Surrogate-model predictions for known or invented materials

Calculations on SrF2(110) covered by Sc4C3(110) with ML-r2SCAN+rVV10 (remark: this method failed a lab check) yield a separation work of 1.29 J m-2. With ML-r2SCAN+rVV10, we obtain for Nb2HS4F in P1 a conduction-band effective mass of 1.46 m_e. With ML-PBEsol + SOC, we obtain for PtBi2 (platinum dibismuthide) in C2/m, monoclinic a resistivity ρ at 300 K of 35.5 uOhm cm. Calculations on GaZn2FeS4 in I-42m, tetragonal with ML-DFT-r2SCAN yield a conduction-band effective mass of 3.8 m_e. With ML-r2SCAN+rVV10, we obtain for CaYMnAg5Te6 in C2/c a bulk modulus B of 48.1 GPa. Calculations on SnIn2ZnAs4 (100) in I-4, tetragonal with ML-DFT-r2SCAN yield an E_ads(H) from r2SCAN of 0.01 eV. With ML-r2SCAN+rVV10, we obtain for RbCuTeS3 in P21/c (remark: without LO-TO splitting) a highest optical phonon frequency at Γ of 367 cm^-1. With ML-r2SCAN+U, we obtain for SnTiAlO6 in P4_2nm, tetragonal an ω_p of 1.18 eV. With ML-r2SCAN+rVV10, we obtain for CuCa2O2I2 in I4/mmm, tetragonal a predicted E_g of 0.52 eV. Calculations on Pd6Mo3Zn2Sr6 in R-3m, rhombohedral with ML-DFT-r2SCAN yield a predicted E_g of 0.00 eV. Calculations on the Cd_i defect in CdZnTe2 in P-4m2, tetragonal with ML-r2SCAN+rVV10 with HSE06 band edges (remark: further charges may be stable) yield a transition level ε(+1/0) measured from the VBM of 1.40 eV. With ML-DD-r2SCANH with spin-orbit coupling, we obtain for TiRb3Se3 in C2/m, monoclinic a predicted E_g of 2.43 eV. Calculations on AlGa2Ca6 in Immm, orthorhombic with ML-DFT-r2SCAN yield a ΔH_f of -0.29 eV/atom. Calculations on SnCdSb2 in P-4m2, tetragonal with ML-PBEsol + SOC yield a resistivity ρ at 300 K of 50 uOhm cm. With ML-DFT-r2SCAN, we obtain for the neutral Vac_Ga defect in GaPdRuMn in F-43m, cubic (gallium chemical potential at its upper limit) an E_form of 3.08 eV. Calculations on FePaC2 in P4/nmm, tetragonal with ML-r2SCAN, quasi-harmonic to first order yield an α_V/3 at 300 K (r2SCAN) of 7.5 ppm/K.